We used a machine-learned model to estimate what the named method would give for every value below; these are not calculations or measurements. Some random noise has been added.

In the ML-estimated r2SCAN description of substitutional Ga at the junction of V and Ge(001) (remark: an idealized interface), the segregation energy (energy change on moving the dopant from inside the semiconductor to its most stable interface site) is -0.4 eV.
With the ML-estimated r2SCAN functional, the dopant segregation energy (positive if the dopant prefers the semiconductor interior to every interface site) for Se substituting for Si where TaB2 meets Si(001) (remark: an idealized interface) works out to -1.97 eV.
For Ru at an interstitial site placed at the Sn (white tin)-on-Si(001) interface (remark: an idealized interface), ML-estimated r2SCAN gives the segregation energy (energy change on moving the dopant from inside the semiconductor to its most stable interface site) as about -1.8 eV.
Using ML-estimated r2SCAN, we find that the interfacial segregation energy (energy at the preferred interface site, taking the semiconductor interior as zero) for interstitial Mo at the boundary between SiGe(001) and a film of amorphous Al0.9Mg0.1O1.45 (remark: an idealized interface; a learned potential made the glass) is about -0.2 eV.
The predicted minimum segregation energy (interface minus semiconductor interior, at the most favourable site) for interstitial Mn at the interface of TiN on Si(001) (remark: an idealized interface), using ML-estimated r2SCAN, is about -2.2 eV.
The ML-estimated r2SCAN interfacial segregation energy (energy at the preferred interface site, taking the semiconductor interior as zero) for the As-on-Ge substitution at the Ge(111) face beneath a layer of NbNi3 (remark: an idealized interface) is -1.01 eV.
